crystal	space group	functional	remark	result
PdGeSeS₂	C2/m, #12	ML-r2SCAN+rVV10 and r2SCAN	-	effective mass of the electron polaron 0.45 m0
YMgAsAl₂	Imm2, #44	ML-r2SCAN meta-GGA	-	average sound velocity 3.67 km/s
CuZn(110) on CaTiO3(001) (orthorhombic perovskite structure)	-	ML-r2SCAN+rVV10	this method failed a lab check	equilibrium contact angle 119 °
Ni₅TaAl₄	P4/mmm, #123	ML-r2SCAN meta-GGA	-	resistivity–mean free path product along the worst axis 12.3 ×10⁻¹⁶ Ω m²
BiSr₄S₆	R3̄c, #167	ML-r2SCAN meta-GGA	-	speed of sound (transverse waves) 2.48 km/s
R-3m B6P(10-11) on P63/mmc CaIn2P2(10-10)	-	ML-r2SCAN+rVV10 with HSE06 band edges	-	electron barrier from CaIn₂P₂ into B₆P -0.04 eV
Hf₂Ga₅As₅RuRh	P4̄m2, #115	ML-r2SCAN meta-GGA	-	B/G 2.21
RuNa₅O₄	C2/m, #12	ML-r2SCAN meta-GGA	-	infrared intensity I_IR of the strongest IR-active phonon 1056 km/mol
URb₂S₄	I4/mmm, #139	ML-HSE06 hybrid DFT	-	predicted E_g^dir 1.27 eV
Ir₃Sr₂NSb₄	P4̄m2, #115	ML-r2SCAN meta-GGA	-	spectral reflectance R(λ) at 633 nm 46.7 %
BaLiK₂Cl₅	Cmc2₁, #36	ML-r2SCAN meta-GGA	-	E_g (r2SCAN, no SOC) 5.57 eV
Pt₅RhLa₆	Immm, #71	ML-r2SCAN meta-GGA	-	atomisation energy per atom including spin-orbit effects 5.55 eV/atom
ZnY₂S₄	Fd3̄m, #227	ML-r2SCAN meta-GGA	-	effective mass of the electron polaron 0.318 m0
AuCo₄Fe₃	P4/mmm, #123	ML-r2SCAN meta-GGA	-	imaginary part of the dielectric constant due to interband transitions at 5 eV 5.28
interface between Cr(110) and MnP-structured PtSi(111)	-	ML-r2SCAN+rVV10	this method failed a lab check	equilibrium contact angle 80 °
Zr8AlIn5Ga2Co8	P21	ML-r2SCAN meta-GGA	-	lowest energy among non-FM spin configurations, referenced to FM -17 meV per magnetic atom